Machine-learning estimates, not calculations

{"compound": "monoclinic ZrO2", "space_group": "P21/c", "system": "Be on Zr's site next to Lu on Zr's site", "method": "estimated HSE06 hybrid DFT", "pair binding energy (positive if bound) for Fermi level at the conduction band minimum [eV]": -0.11}
{"compound": "monoclinic HfO2", "space_group": "P21/c, No. 14", "system": "O-Lu pair (O_i–Lu_Hf)", "method": "ML-HSE06 hybrid DFT", "pair binding energy (positive if bound) for Lu_Hf′ + O_i^•• → (Lu_Hf-O_i)^• [eV]": 0.91}
{"compound": "sapphire (Al2O3)", "system": "O-Br pair (O_i–Br_O)", "method": "surrogate HSE06 hybrid DFT", "pair binding energy (positive if bound) for Br_O^•• + O_i^• → (Br_O-O_i)^••• [eV]": 0.11}
{"compound": "4H-SiC", "space_group": "P63mc", "system": "H on Si's site next to P on C's site", "method": "ML-HSE06 hybrid DFT", "pair binding energy (positive if bound) for H_Si′′ + P_C^• → (H_Si-P_C)′ [eV]": 2.75}
{"compound": "zinc-blende GaSb", "space_group": "F-43m", "system": "K on Ga's site next to Na on Ga's site", "method": "estimated HSE06 hybrid DFT", "pair binding energy (positive if bound) for neutral defects [eV]": 0.73}
{"compound": "wurtzite GaN", "system": "Li-Si pair (Li_i–Si_Ga)", "method": "ML-predicted HSE06 hybrid DFT", "pair binding energy (positive if bound) for neutral defects [eV]": -0.5}
{"compound": "bixbyite In2O3", "space_group": "Ia-3, No. 206", "system": "Mn_i migration, q=+4", "method": "surrogate r2SCAN meta-GGA", "migration barrier [eV]": 1.44}
{"compound": "diamond (C)", "system": "Ag–vacancy pair (V_C–Ag_C)", "method": "ML-estimated HSE06 hybrid DFT", "remark": "shallow levels aren't counted", "(+/0) level relative to the valence band maximum [eV]": 0.96}